Bi(0001) on Pd-ended PdCoO2(0001) (delafossite structure) | ML-r²SCAN+rVV10 (remark: this method failed a lab check) | work of separation: 2.54 J/m²
amorphous La0.39Zr0.34Hf0.15Mg0.12Ox | ML-r²SCAN (remark: a learned potential made the glass) | static dielectric constant: 23.0
K0.5Na0.5Ta0.5Nb0.5O3/PbZr0.25Ge0.75O3 heterostructure on a (001) LaAl0.75Sc0.25O3 substrate | an ML model of a dielectric-dependent hybrid + spin-orbit coupling (remark: this method failed a lab check) | hole barrier from the first layer into the second: -0.97 eV
Mn4H2I3Br12 [F-43m, #216] | ML-r²SCAN+U+rVV10 | formation energy: -0.68 eV per atom
In0.5Ga0.5Sb/In0.0625Al0.9375Sb heterostructure on a (110) In0.8125Ga0.1875As substrate | ML-HSE06 + spin-orbit coupling (remark: this method failed a lab check) | electron barrier from the first layer into the second: 0.32 eV
Sm2Ir2Co [Immm], (112) surface | ML-r²SCAN | surface energy: 1.41 J/m²
K3Ac2AuS4 [P-1, #2] | ML-r²SCAN | predicted band gap: 2.03 eV
La2Ru [Pnma, #62] | ML-HSE | predicted band gap: 0.00 eV
In0.5Ga0.5P/InP heterostructure on a (001) InP substrate | ML-HSE06 + spin-orbit coupling (remark: this method failed a lab check) | electron barrier from the first layer into the second: -0.18 eV
fcc Cu, Si as a dilute alloying solute | ML-r²SCAN | heat of solution from its element: -0.22 eV
ZnSn(BO3)2 [R-3, #148], (0001) surface, from the bulk band edges | ML-HSE | ionization potential: 7.55 eV
In6FeBO12 [Pnma, #62], at 300 K | ML-r²SCAN+U | isotopically pure lattice thermal conductivity: 6.1 W/(m K)